# ML estimates for real and hypothetical materials

1. GaAs/ZnS0.25Se0.25Te0.5 interface, (110) orientation, at the in-plane lattice constant of InP: ML-HSE06 with spin–orbit coupling (remark: this method failed a lab check) VBO (GaAs − ZnS0.25Se0.25Te0.5) 0.57 eV
2. Zr6FeAl2/Si(110) Schottky contact: ML-r²SCAN with HSE06 band edges (remark: this method failed a lab check) n-type SBH 0.32 eV
3. NaCaSb(1 0 1) (No. 129): ML-r²SCAN+rVV10 E_vac − E_VBM 3.28 eV
4. SiGe(110)/Ge(111) heterojunction: ML-r²SCAN+rVV10 with HSE06 band edges VBO (SiGe − Ge) -0.32 eV